Values estimated by a neural network for real and hypothetical materials (not calculations).

ML-DFT (r2SCAN) gives Ba1 La2 Sn9 (space group P4/mmm) a transverse acoustic velocity of 1.91 km s⁻¹.
ML-DFT (r2SCAN) predicts that Ca3 Na3 Nb1 O12 Se1 (space group P21/c) has a transverse acoustic velocity of 3.78 km s⁻¹.
ML-DFT (r2SCAN) predicts that Se4 Ta3 (space group C2/m) has a transverse acoustic velocity of 2.42 km s⁻¹.
ML-DFT (r2SCAN) gives Au10 O9 Sr7 (space group P-1) a transverse acoustic velocity of 1.59 km s⁻¹.
ML-DFT (r2SCAN) predicts that Ca1 Co1 Cr1 Mo1 (space group Pmmm) has a transverse acoustic velocity of 2.71 km s⁻¹.
ML-DFT (r2SCAN) predicts that Ag1 Te4 Th1 Y1 (space group P2/m) has a transverse acoustic velocity of 1.55 km s⁻¹.
ML-DFT (r2SCAN) gives Ga6 Mn4 Pt10 Sc15 (space group R-3) a transverse acoustic velocity of 2.33 km s⁻¹.
ML-DFT (r2SCAN) predicts that SiTe3O8 (space group P2/c) has a transverse acoustic velocity of 2.38 km s⁻¹.
ML-DFT (r2SCAN) predicts that Ba1 Ca1 Ga4 (space group Immm) has a transverse acoustic velocity of 2.62 km s⁻¹.
ML-DFT (r2SCAN) gives P2 Pt1 Se3 Y6 (space group C2/m) a transverse acoustic velocity of 2.76 km s⁻¹.
ML-DFT (r2SCAN) gives Ge2 Nd1 Ni2 (space group I4/mmm) a transverse acoustic velocity of 2.62 km s⁻¹.
ML-r²SCAN+rVV10 predicts that C10H10As4 (space group P-1) has a transverse acoustic velocity of 1.65 km s⁻¹.
ML-DFT (r2SCAN) gives Cu4 Ni3 Zn1 (space group C2) a transverse acoustic velocity of 2.64 km s⁻¹.
ML-r²SCAN+U gives Mg2 Mo1 O6 W1 (space group P21/c) a transverse acoustic velocity of 3.68 km s⁻¹.
ML-DFT (r2SCAN) predicts that La1 Ru1 Si2 (space group P21/m) has a transverse acoustic velocity of 3.22 km s⁻¹.
ML-DFT (r2SCAN) gives Al5 Ir1 Zr1 (space group P4/mmm) a transverse acoustic velocity of 3.67 km s⁻¹.